Surrogate-model predictions

Q: What does surrogate r²SCAN+rVV10 give for Ti₃Al (0001) [P6₃/mmc] grown on Nb₄N₅ (001) [I4/m]?
A: The work of separation is 3.59 J/m².

Task: estimate the surrogate r²SCAN+rVV10 result for CoGa (110) [Pm-3m] grown on W (110) [Pm-3n].
Answer: work of separation 4.5 J/m²

Task: estimate the surrogate r²SCAN+rVV10 result for Zr₃Te (101) [I-4] grown on Sc₂C (0001) [P-3m1].
Answer: work of separation 2.23 J/m²

Q: What does surrogate r²SCAN+rVV10 give for Rh₂P (111) [Fm-3m] grown on LaGa₂ (0001) [P6/mmm]?
A: The work of separation is 2.68 J/m².

Task: estimate the surrogate r²SCAN+rVV10 result for Ce (111) on a K-terminated cubic perovskite-type KMgF₃ (001) substrate (remark: this method failed a lab check: a work of adhesion's change between two substrates).
Answer: work of separation 0.63 J/m²

Task: estimate the surrogate r²SCAN+rVV10 result for TmIn₃ (100) [Pm-3m] grown on SrZrO₃ (100) [Pm-3m] (remark: this method failed a lab check: work of separation).
Answer: work of separation 1.27 J/m²

Task: estimate the surrogate r²SCAN+rVV10 result for TaB₂ (10-11) [P6/mmm] grown on CuI (110) [F-43m] (remark: this method failed a lab check: work of separation).
Answer: work of separation 0.98 J/m²

Task: estimate the surrogate r²SCAN+rVV10 result for Ag (111) [Fm-3m] grown on AlB₂ (10-11) [P6/mmm].
Answer: work of separation 1.78 J/m²

Q: What does surrogate r²SCAN+rVV10 give for I4/mmm TaNi2(110) on Fm-3m Na2O(110) (remark: this method failed a lab check: work of separation)?
A: The work of separation is 2.18 J/m².

Q: What does surrogate r²SCAN+rVV10 give for P-3m1 SnSe2(0001) on I-42d CuInS2(101)?
A: The work of separation is 0.27 J/m².

Q: What does surrogate r²SCAN+rVV10 give for CoGe₂ (111) [Cmce] grown on ScSe (100) [Fm-3m]?
A: The work of separation is 1.58 J/m².

Q: What does surrogate r²SCAN+rVV10 give for GdAlO₃ (001) [Pnma] grown on HfO₂ (110) [Pca2₁]?
A: The work of separation is 2.57 J/m².